CdPa4O10 (I4/mmm) | ML-r2SCAN | ΔHf -3.66 eV per atom
MgB12C3N2 (Cmcm) | ML-r2SCAN | average electron effective mass 0.58 m_e
MgTeO4 (P2/c), (010) surface | ML-r2SCAN+U | VBM depth below vacuum 7.69 eV
Hg6SeS2O3 (Aea2) | ML-r2SCAN+rVV10 | ΔHf -0.33 eV per atom
Zn4Ba3Ge4 (C2/m) | ML-r2SCAN | compression modulus 50.1 GPa
amorphous Si0.6In0.4O1.71Br0.19/4H-SiC stack | ML-r2SCAN with hybrid band edges (remark: a learned potential made the glass; this method failed a lab check) | electron barrier from 4H-SiC into Si0.6In0.4O1.71Br0.19 -0.26 eV
cubic TaN(100)/Sr3P4(010) | ML-r2SCAN+rVV10 (remark: this method failed a lab check) | W_sep 1.13 J m-2
amorphous Si–Al–Mg–P–O (18 at.% Si, 12.9 at.% Al, 2.5 at.% Mg, 2.5 at.% P and 64.1 at.% O) | ML-r2SCAN+rVV10 (remark: a learned potential made the glass) | mass per unit volume 2.51 g/cm3